# ML estimates for real and hypothetical materials (not simulated directly)

a-SiO<sub>2</sub> covered by Ta<sub>3</sub>Ru / ML-DFT-r2SCAN (remark: a learned potential made the glass) / unrelaxed W<sub>sep</sub> 2.25 J m-2
orthorhombic Au<sub>4</sub>La<sub>4</sub>Ca<sub>3</sub>SrSe<sub>12</sub> (Cmcm), T = 300 K / ML-r2SCAN+rVV10 / isotopically pure κ<sub>ph</sub> 0.62 W/m·K
YHf3Ta3N5 (R3m) / ML-DFT-r2SCAN / bulk modulus 253 GPa
hexagonal NiO (nickel(II) oxide) (P6<sub>3</sub>/mmc), (10-10) face / ML-DFT-r2SCAN / ionization potential (IP) 5.04 eV
melt-quenched amorphous 91.9HfO<sub>2</sub>-8.1Lu<sub>2</sub>O<sub>3</sub> (mol%) / ML-r2SCAN+rVV10 (remark: a learned potential made the glass) / material density 9.48 g cm⁻³
a-HfO<sub>2</sub> covered by Mo<sub>3</sub>Ag / ML-DFT-r2SCAN (remark: a learned potential made the glass) / unrelaxed W<sub>sep</sub> 1.37 J m-2
a-Al<sub>2</sub>O<sub>3</sub> covered by Ti<sub>3</sub>Lu / ML-DFT-r2SCAN (remark: a learned potential made the glass; this method failed a lab check) / effective gate work function φ<sub>m</sub>,eff 3.49 eV
CaNi4As6 (I-42m) / ML-DFT-r2SCAN / formation energy from the elements -0.39 eV/atom
a-Fe<sub>52</sub>Zr<sub>34</sub>P<sub>14</sub> / ML-DFT-r2SCAN (remark: a learned potential made the glass) / material density 6.88 g cm⁻³
hexagonal Sn<sub>2</sub>Ir<sub>3</sub>Sb(21-31) surface (P-62m) / ML-r2SCAN+rVV10 / electron work function 4.78 eV
triclinic C<sub>14</sub>H<sub>16</sub>F<sub>3</sub>WO<sub>2</sub> (P-1) / ML-r2SCAN+rVV10 / conduction-band effective mass 11.4 m₀
hexagonal LuAlSc<sub>4</sub>N<sub>4</sub>(0001) surface (P6<sub>3</sub>/mmc) / ML-r2SCAN+rVV10 / γ<sub>surf</sub> 2.02 J m-2
KErTe<sub>2</sub> (10-14) [R-3m]/Sr<sub>2</sub>TiO<sub>4</sub> (001) [I4/mmm] heterojunction / ML-r2SCAN+rVV10 with HSE06 band edges (remark: 4f levels left out) / valence band lineup (KErTe<sub>2</sub> measured from Sr<sub>2</sub>TiO<sub>4</sub>) 2.66 eV
melt-quenched amorphous Zn<sub>9</sub>Se<sub>87</sub>Te<sub>4</sub> / ML-DFT-r2SCAN (remark: a learned potential made the glass) / static dielectric constant 10.4
β-Al<sub>0.25</sub>In<sub>0.25</sub>Ga<sub>1.5</sub>O<sub>3</sub>/β-Al<sub>1.5</sub>Ga<sub>0.5</sub>O<sub>3</sub> heterojunction, pseudomorphic on β-Al<sub>1.25</sub>In<sub>0.5</sub>Ga<sub>0.25</sub>O<sub>3</sub>(001) / an ML model of a dielectric-dependent hybrid + SOC (remark: this method failed a lab check) / valence band lineup (β-Al<sub>0.25</sub>In<sub>0.25</sub>Ga<sub>1.5</sub>O<sub>3</sub> measured from β-Al<sub>1.5</sub>Ga<sub>0.5</sub>O<sub>3</sub>) 0.28 eV
Al (111)/anti-CdI2-structured Ta<sub>2</sub>C (01−11) interface / ML-r2SCAN+rVV10 (remark: this method failed a lab check) / interfacial work of separation 3.03 J m-2
orthorhombic AuPd<sub>12</sub>Cu<sub>2</sub>CoGa<sub>2</sub> (Amm2) / ML-DFT-r2SCAN / formation energy from the elements -0.22 eV/atom
rhombohedral NiRe<sub>4</sub>ScB<sub>2</sub>C<sub>4</sub> (R-3m) / ML-DFT-r2SCAN / estimated energy gap 0.00 eV
tetragonal Nd<sub>4</sub>Li<sub>5</sub>Si<sub>4</sub>O<sub>16</sub>F (I-4), fluorine on the oxygen site, defect formation energy minimized over growth conditions / ML-r2SCAN with HSE06 band edges (remark: further charges may be stable) / E<sub>form</sub> (E<sub>F</sub> at midgap) -0.25 eV
orthorhombic Sn<sub>7</sub>GeO<sub>16</sub> (Immm) / ML-DFT-r2SCAN (remark: without LO-TO splitting) / highest optical phonon frequency at Γ 786 1/cm
hexagonal C (carbon) (P6<sub>3</sub>/mmc), dilute Ru impurity / ML-r2SCAN+rVV10 / enthalpy of solution from the pure element 5.32 eV
tetragonal SnIn<sub>2</sub>Te (P-4m2) / ML-DFT-r2SCAN / shear modulus 17.4 GPa
ZnTe8S (R3m) / ML-TASK / estimated energy gap 0.67 eV
cubic CuTl<sub>3</sub>TeP(1 0 0) surface (I2<sub>1</sub>3) / ML-r2SCAN+rVV10 / ionization potential (IP) 4.24 eV